According to ML-r2SCAN+rVV10 with HSE06 band edges, monoclinic Nb₂Se₃(10-1) on an orthorhombic SrCO₃(101) substrate (remark: this method failed a lab check) has an electron Schottky barrier of 3.7 eV.

At the ML model of the study of adsorption in HSE06+D4 (starting from r2SCAN's structures) level, NiCd₃S₄(100) surface (P-43m) shows a CO adsorption energy (HSE06+D4) of -0.6 eV.

According to ML-r2SCAN+rVV10, ordered Ga₁.₅Al₀.₅Cl₃(130) surface (Cmc2₁) has a γ_surf of 0.1 J m⁻².

According to ML-HSE06, amorphous Ti84Si10La6 oxide (remark: a learned potential made the glass) has an estimated band gap including tail states of 4.0 eV.

According to ML-r2SCAN, C₅IrSb₃ (I-4m2) has an estimated bandgap energy of 0.0 eV.

According to ML-HSE06+SOC, the InP/Si₀.₄₆₈₇₅Ge₀.₄₀₆₂₅Sn₀.₁₂₅ heterojunction on GaAs(110) (remark: this method failed a lab check) has a hole barrier from InP into Si₀.₄₆₈₇₅Ge₀.₄₀₆₂₅Sn₀.₁₂₅ of -0.6 eV.

At the ML-r2SCAN+rVV10 with HSE06 band edges level, PtTe₂ monolayer supported on Pd(110) (remark: this method failed a lab check) shows an electron Schottky barrier of 1.0 eV.

At the ML-r2SCAN with HSE06 band edges level, a nitrogen interstitial in Ni₂PS₃N (I-42d) (remark: further charges may be stable) shows an acceptor level (0/-) above Ev of 1.3 eV.

At the ML-r2SCAN+rVV10 level, Rb2LiPbCl5 (Cmc21) shows a CBM effective mass of 1.1 mₑ.

At the ML-r2SCAN level, LaTh₃Ru₄ (P6₂22) shows an incompressibility of 108 GPa.

According to ML-HSE06, potassium metagallate (KGaO₂) (P31c) has an optical permittivity ε_opt of 2.7.

At the ML-r2SCAN level, amorphous SiO₂/HfO₂ with a mixed-oxide dipole layer (75% Li, 25% La) (remark: a learned potential made the glass; this method failed a lab check; the HfO2 is largely crystalline) shows a gate threshold voltage shift of -0.84 V.

At the ML-r2SCAN+rVV10 level, Zn₀.₅₃In₀.₃₄Ge₀.₁₃O₁.₃ glass (remark: a learned potential made the glass) shows a density of 5.9 g/cm3.

According to ML-HSE06, In₁₂SbP₁₁ (P6₃/mmc) has an estimated bandgap energy of 0.9 eV.

At the ML-r2SCAN+rVV10 level, a neutral Se vacancy in Lu2Se3 (R-3m) (Se-rich) shows a formation enthalpy of 4.7 eV.

According to ML-HSE06, Ga₁₀Ge₄₅Se₈Te₃₇ glass (remark: a learned potential made the glass) has an estimated gap without tail states of 1.4 eV.

According to ML-r2SCAN+rVV10, Mg₈Hg₃MoTe₁₂ (P1) has an estimated bandgap energy of 0.4 eV.

According to ML-r2SCAN, the (111) surface of GdRuGa3 (Pm-3m) has a DFT-r2SCAN CH₃ adsorption energy of 0.2 eV.

At the ML-r2SCAN with HSE06 band edges level, a HfOs/Si(100) stack, with segregated H (remark: this method failed a lab check) shows an electron Schottky barrier of 0.3 eV.

At the ML-r2SCAN+rVV10 level, Zr2N (R-3m) shows an estimated bandgap energy of 0.0 eV.

At the ML-r2SCAN with HSE06's shift level, melt-quenched amorphous HfO2-ZrO2-Bi2O3 (molar ratio 62.1:32.6:5.3) (remark: a learned potential made the glass; this method failed a lab check) shows an estimated E_Tauc of 4.6 eV.

At the ML-r2SCAN level, amorphous SiO₂/HfO₂ with a mixed-oxide dipole layer (75% Lu, 25% Mo) (remark: a learned potential made the glass; this method failed a lab check; the HfO2 is largely crystalline) shows a gate threshold voltage shift of -0.15 V.

According to ML-r2SCAN, the (11-20) surface of Fe3Co3Si2 (R3m) has a γ_surf of 2.4 J m⁻².

According to ML-r2SCAN+rVV10, the interface between Rh(111) and Mo₂C(111) (remark: this method failed a lab check) has a work of separation (WoS) of 4.3 J m⁻².